Estimated by a model fitted to DFT

formula  system  theory  result
In2O3  Ge interstitial [+4], bixbyite  estimated r2SCAN  energy barrier for diffusion (excluding formation) 1.5 eV
SiC  N on C moving with a neighbouring V_C [+1], 4H  surrogate HSE06  migration energy 4.09 eV